| formula | symmetry | case | method | result |
|---|---|---|---|---|
| triclinic Fe₆SbPd₂O₁₅ | P1̄, No. 2 | T/K = 300 | ML-r²SCAN+U | isotopically pure κ_ph 9.2 W/(m·K) |
| tetragonal Mg₂BeCdSe₄ | I4̄2m, No. 121 | T/K = 300 | ML-r²SCAN+rVV10 | isotopically pure κ_ph 8.8 W/(m·K) |
| rhombohedral MgGa₂Se₂S₂ | R3̄m, No. 166 | T/K = 300 | ML-r²SCAN+rVV10 | isotopically pure κ_ph 13.6 W/(m·K) |
| rhombohedral Zn₄TeSe₃ | R3m, No. 160 | - | ML-r²SCAN+rVV10 | average LTC at room temperature excluding isotope scattering, from r2SCAN Boltzmann transport calculations 12.7 W/(m·K) |
| tetragonal Ba₂Sr₂ZrAs₄ | I4̄, No. 82 | temperature: 300 | ML-r²SCAN+rVV10 | average LTC at room temperature excluding isotope scattering, from r2SCAN Boltzmann transport calculations 1.07 W/(m·K) |
| rhombohedral Sn₄RhSb₃O₁₃ | R3m, No. 160 | - | ML-r2SCAN | average LTC at room temperature excluding isotope scattering, from r2SCAN Boltzmann transport calculations 1.92 W/(m·K) |
| monoclinic Ge(SeO₃)₂ | P2₁/c, No. 14 | T/K = 300 | ML-r2SCAN | isotopically pure κ_ph 10.3 W/(m·K) |
| trigonal PtTiS₄ | P3m1, No. 156 | - | ML-r²SCAN+rVV10 | average LTC at room temperature excluding isotope scattering, from r2SCAN Boltzmann transport calculations 22.7 W/(m·K) |
| orthorhombic TlCrO₃ | Pnma, No. 62 | T/K = 300 | ML-r²SCAN+U | isotopically pure κ_ph 5.9 W/(m·K) |
| Ca2(BO3)Br | P21/c | at 300 K | ML-r2SCAN | isotopically pure κ_ph 2.39 W/(m·K) |
| tetragonal ScWO₃ | P4̄n2, No. 118 | T/K = 300 | ML-r²SCAN+U | isotopically pure κ_ph 5.7 W/(m·K) |
| orthorhombic SbCuTe₂ | Pnma, No. 62 | T/K = 300 | ML-r²SCAN+rVV10 | isotopically pure κ_ph 1.31 W/(m·K) |
| Li6Pr3Te9Mo3Os | Cmc21 | at 300 K | ML-r2SCAN | isotopically pure κ_ph 1.42 W/(m·K) |
| rhombohedral RbPrS₂ | R3̄m, No. 166 | - | ML-r2SCAN | average LTC at room temperature excluding isotope scattering, from r2SCAN Boltzmann transport calculations 3.5 W/(m·K) |
| orthorhombic HgZn₂S₃ | Cmc2₁, No. 36 | temperature: 300 | ML-r2SCAN | average LTC at room temperature excluding isotope scattering, from r2SCAN Boltzmann transport calculations 2.64 W/(m·K) |
| monoclinic Ra₁₀Sr₃Ca₂Se₅O₃₀ | P2₁/c, No. 14 | T/K = 300 | ML-r2SCAN | isotopically pure κ_ph 1.07 W/(m·K) |